Surrogate-model predictions

Within estimated r2SCAN+rVV10, Fd-3m ScNi2(100) on I41/a CaZnF4(001) (remark: this method failed a lab check: work of separation) is found to have a work of separation of 1.82 J/m^2.

Within estimated r2SCAN+rVV10, P6/mmm TaB2(0001) on Fm-3m Na2Te(111) (remark: this method failed a lab check: work of separation) is found to have a work of separation of 0.78 J/m^2.

a monoclinic CuAl(001)/cubic ZnGa₂O₄(100) junction was studied in estimated r2SCAN+rVV10 (remark: this method failed a lab check: work of separation), where its work of separation equals 2.33 J/m^2.

Within estimated r2SCAN+rVV10, Fm-3m ScSe(100) on Fm-3m Pt(100) is found to have a work of separation of 3.59 J/m^2.

a hexagonal Cd(10-11)/cubic GaSb(110) junction was studied in estimated r2SCAN+rVV10 (remark: this method failed a lab check: work of separation), where its work of separation equals 0.99 J/m^2.

Within estimated r2SCAN+rVV10, a cubic GaP(111)A/4H-CdBr₂(0001) [4H polytype] junction is found to have a work of separation of 0.31 J/m^2.

Within estimated r2SCAN+rVV10, a tetragonal TiAl₃(001)/tetragonal Ir₃Si(101) junction is found to have a work of separation of 4.92 J/m^2.

Within estimated r2SCAN+rVV10, a 3C-Ag(111)/hexagonal KSnAs(10-10) junction (remark: this method failed a lab check: work of separation) is found to have a work of separation of 0.82 J/m^2.

Within estimated r2SCAN+rVV10, P42/mnm CoGa3(111) on P63mc MgTe(10-10) (remark: this method failed a lab check: work of separation) is found to have a work of separation of 0.81 J/m^2.

P63/mmc Er(0001) on Pm-3m TmTl(111) was studied in estimated r2SCAN+rVV10, where its work of separation equals 2.36 J/m^2.

Mo(110) on VSi-ended V3Si(001) (A15 structure) was studied in estimated r2SCAN+rVV10 (remark: this method has passed no lab check, and failed one on pairs that react), where its work of separation equals 5.11 J/m^2.

Within estimated r2SCAN+rVV10, a cubic Laves phase LuIr₂(110)/tetragonal CoPt(101) junction is found to have a work of separation of 3.62 J/m^2.

Within estimated r2SCAN+rVV10, Pm-3m LuMg(111) on Pm-3m Sc3InN(100) is found to have a work of separation of 2.13 J/m^2.

a monoclinic Cu₂SiSe₃(010)/cubic SrN₂O₆(110) junction was studied in estimated r2SCAN+rVV10, where its work of separation equals 0.24 J/m^2.

Within estimated r2SCAN+rVV10, a bct In(001)/B1 TbTe(100) junction is found to have a work of separation of 0.81 J/m^2.

Within estimated r2SCAN+rVV10, a tetragonal LaCuOS(001)/monoclinic NdS₂(010) junction is found to have a work of separation of 1.09 J/m^2.

Within estimated r2SCAN+rVV10, an orthorhombic TiSi(001)/anti-K2NiF4-type Ca₄P₂O(110) junction (remark: this method failed a lab check: work of separation) is found to have a work of separation of 1.05 J/m^2.

the interface between Ni(001) and YAlO₃(001) was studied in estimated r2SCAN+rVV10 (remark: this method failed a lab check: a work of adhesion's change between two substrates), where its work of separation equals 1.76 J/m^2.

Within estimated r2SCAN+rVV10, a rhombohedral Bi(0001)/orthorhombic Sb₂Se₃(100) junction (remark: this method failed a lab check: work of separation) is found to have a work of separation of 0.27 J/m^2.

a cubic ScNiBi(100)/monoclinic As₂Se₃(010) junction was studied in estimated r2SCAN+rVV10, where its work of separation equals 1.04 J/m^2.

an anti-K2NiF4-type Ca₄P₂O(001)/tetragonal Sr₂ZnN₂(001) junction was studied in estimated r2SCAN+rVV10, where its work of separation equals 0.68 J/m^2.

Pt(001) on Si-ended Ti3SiC2(0001) (312 MAX structure) was studied in estimated r2SCAN+rVV10 (remark: this method has passed no lab check, and failed one on pairs that react), where its work of separation equals 5.61 J/m^2.

Within estimated r2SCAN+rVV10, a cubic MgAu(110)/P-AuBr(001) junction (remark: this method failed a lab check: work of separation) is found to have a work of separation of 0.44 J/m^2.

a tetragonal FePd(101)/TiSi₂(010) [Cmcm] junction was studied in estimated r2SCAN+rVV10, where its work of separation equals 3.66 J/m^2.

a hexagonal Co(0001)/D019 Ti₃Al(0001) junction was studied in estimated r2SCAN+rVV10, where its work of separation equals 4.78 J/m^2.

Within estimated r2SCAN+rVV10, a hexagonal MnSb(10-10)/NaCl-type KH(100) junction (remark: this method failed a lab check: work of separation) is found to have a work of separation of 0.46 J/m^2.

Ni(111) on ScB2(10−11) (aluminium diboride structure) was studied in estimated r2SCAN+rVV10 (remark: this method has passed no lab check, and failed one on pairs that react), where its work of separation equals 4.14 J/m^2.

a rhombohedral As(0001)/β-Co(100) junction was studied in estimated r2SCAN+rVV10, where its work of separation equals 1.93 J/m^2.

a tetragonal Sn(100)/tetragonal CsN₃(110) junction was studied in estimated r2SCAN+rVV10 (remark: this method failed a lab check: work of separation), where its work of separation equals 0.11 J/m^2.

Within estimated r2SCAN+rVV10, a tetragonal Ta₄N₅(001)/cubic TmAu(110) junction is found to have a work of separation of 2.62 J/m^2.

Within estimated r2SCAN+rVV10, a cubic LuRh₂(110)/hexagonal NbSe₂(0001) junction is found to have a work of separation of 2.12 J/m^2.

a W5Si3-type V₅Si₃(110)/tetragonal CoPt(101) junction was studied in estimated r2SCAN+rVV10, where its work of separation equals 4.78 J/m^2.